| Compound | Symmetry | Method | Result |
|---|---|---|---|
| WN(0001) on a TiSi2(001) [Fddd] substrate | - | ML-r2SCAN+rVV10 | ΔΦ (WN relative to TiSi2) 1.76 eV |
| Ca3YHf2As6 | P-3m1 | ML-r2SCAN meta-GGA | reflectivity (633 nm) 41.1 % |
| Cs2CdBiP | P2_1/m, No. 11 | ML-r2SCAN + spin-orbit coupling | conduction-band spin splitting Δ_c 0.0 meV |
| Li2MnF6 | P-3, No. 147 | ML-r2SCAN+U | 13 component of the elastic stiffness tensor in Voigt notation 30 GPa |